Estimates from a network trained on simulations for materials that may not exist:

We ran ML-r2SCAN on ClO4Rb in Pnma, No. 62 and found that its total infrared intensity is 1772 km/mol. When BaAl2Ga2AgAu in Cmmm is calculated with ML-r2SCAN, the width of hyperbolic range is 0.00 eV.